# Predictions of a model fitted to DFT for real and hypothetical materials (not simulated directly)

| Formula | Space group | System | Functional | Remark | Result |
|---|---|---|---|---|---|
| AuBa12Pd5 | C2/m | Ba interstitial migration, path: the easiest | ML-r2SCAN+rVV10 on a learned potential's paths | - | migration barrier 0.49 eV |
| amorphous Sb30Ge32Se38 | - | - | ML-r²SCAN | a learned potential made the glass | static dielectric constant 26.9 |
| AlCu2Sc6 | Immm | - | ML-r²SCAN | - | plasma frequency 1.51 eV |
| glassy SiYOxNy (Si:Y = 53:47, O:N = 64:36) | - | - | ML-r2SCAN+rVV10 | a learned potential made the glass | density 4.06 g/cm³ |
| O5SiV2(11-1) | Cm | from the bulk band edges | ML-HSE | - | ionization potential 6.23 eV |
| glassy Ti0.53Hf0.39Mg0.08O1.92 | - | - | ML-r2SCAN with HSE06's shift | a learned potential made the glass; this method failed a lab check | predicted Tauc gap 4.19 eV |
| Cu2MgZrO4 | P2/m | (100) surface, from the bulk band edges | ML-r²SCAN | - | ionization potential 4.77 eV |
| AlLiSSe(10-1) | Cc | - | ML-r²SCAN | - | ionization potential 6.23 eV |
| amorphous Ta57Cu43 oxide | - | - | ML-r2SCAN+rVV10 | a learned potential made the glass | formation energy -2.52 eV/atom |
| Be3K4O5 | C2/c | - | ML-r²SCAN | - | hole mass 11.2 m_e |
| NiAl(110)/single-layer SnSe contact | - | - | ML-r2SCAN+rVV10 with HSE06 band edges | this method failed a lab check | electron barrier 0.80 eV |
| AgCrCs2F6(111) | Fm-3m | - | ML-r²SCAN | - | ionization potential 4.24 eV |